Estimated by a model fitted to DFT

crystal, functional, remark, work of separation [J/m²]
I4/mmm SnF4(001) on top of F-43m ZnSe(100), ML-predicted r2SCAN+rVV10, -, 0.52
OsO2(101) with a Na(110) overlayer, ML-predicted r2SCAN+rVV10, "this method has passed no lab check, and failed one on pairs that react", 1.68
P6_3/mmc Sr(0001) on top of Cmce Ga(001), ML-predicted r2SCAN+rVV10, -, 2.12
P6_3/mmc Mg(0001) on top of P-3m1 SrMg2Bi2(10-11), ML-predicted r2SCAN+rVV10, this method failed a lab check: work of separation, 0.62
C2/m Pt3Si(11-1) on top of Fm-3m Pt(110), ML-predicted r2SCAN+rVV10, -, 3.83
brookite-structured TiO2(110) with a RuAl(110) overlayer, ML-predicted r2SCAN+rVV10, this method failed a lab check: a work of adhesion's change between two substrates, 1.26
Im-3m Li(110) on top of Pmna PdP2O6(010), ML-predicted r2SCAN+rVV10, this method failed a lab check: work of separation, 1.96
Fm-3m Co2MnSi(111) on top of P6_3/mmc Ru(10-10), ML-predicted r2SCAN+rVV10, -, 4.84
Pmmn Cu3Sn(001) on top of Pnma PdSi(011), ML-predicted r2SCAN+rVV10, -, 1.98
P6/mmm HfB2(10-11) on top of R-3m Sb(0001), ML-predicted r2SCAN+rVV10, -, 1.18
P6/mmm YB2(10-11) on top of Pm-3m CsCl(110), ML-predicted r2SCAN+rVV10, this method failed a lab check: work of separation, 0.52
P63/mmc WSe2(0001) on Pbca HfO2(010), ML-predicted r2SCAN+rVV10, -, 0.34
F-43m CdS(100) on top of Fm-3m Ba2MgWO6(100), ML-predicted r2SCAN+rVV10, -, 1.2
I4/mmm TiAl3(101) on top of R-3c InBO3(10-14), ML-predicted r2SCAN+rVV10, this method failed a lab check: work of separation, 1.96
Nb2C(01−11) with a Pt(111) overlayer, ML-predicted r2SCAN+rVV10, "this method has passed no lab check, and failed one on pairs that react", 4.58
Pnma YScO3(001) on top of Fm-3m Mg2Si(110), ML-predicted r2SCAN+rVV10, -, 1.44
LaGaO3(100) with a V(110) overlayer, ML-predicted r2SCAN+rVV10, this method failed a lab check: a work of adhesion's change between two substrates, 3.23
R-3m Sb2Te3(0001) on Pnma LaInO3(110), ML-predicted r2SCAN+rVV10, -, 0.33
C2/m Pt3Si(11-1) on top of I4/mcm TiSb2(112), ML-predicted r2SCAN+rVV10, -, 2.59
R-3m TlBiS2(10-11) on top of Pnma ThS2(001), ML-predicted r2SCAN+rVV10, -, 0.89
Ru(0001) on MgWO4(−111) (wolframite structure), ML-predicted r2SCAN+rVV10, this method failed a lab check: a work of adhesion's change between two substrates, 1.28
Fd-3m LaNi2(100) on Pnma NdBO3(101), ML-predicted r2SCAN+rVV10, this method failed a lab check: work of separation, 1.49
Fm-3m ZrN(100) on top of Fm-3m DyH2(110), ML-predicted r2SCAN+rVV10, -, 1.5
Cmcm FeAl6(001) on top of P6/mmm MgB2(10-10), ML-predicted r2SCAN+rVV10, -, 3.41
Immm V3B4(001) on Cmcm CaSO4(010), ML-predicted r2SCAN+rVV10, this method failed a lab check: work of separation, 1.04
Cmcm Nb2B3(111) on Pm-3m AuZn(100), ML-predicted r2SCAN+rVV10, -, 2.9
P-4m2 Ga2AsP(100) [zincblende (110)] on top of I-43d Th3Sb4(110), ML-predicted r2SCAN+rVV10, -, 1.14
F-43m InP(111)A on top of P6_3/mmc MoS2(0001), ML-predicted r2SCAN+rVV10, -, 0.32
I4/mmm NbPd3(001) on top of P6_3/mmc Ti(0001), ML-predicted r2SCAN+rVV10, -, 4.98
Pm-3m TiRu(100) on top of P3_121 IrGe4(10-11), ML-predicted r2SCAN+rVV10, -, 4.15
Ca-terminated CaTiO3(010) with a Zn(0001) overlayer, ML-predicted r2SCAN+rVV10, this method failed a lab check: a work of adhesion's change between two substrates, 0.75
Im-3m W(110) on top of C2/c Ta6S(10-1), ML-predicted r2SCAN+rVV10, -, 4.79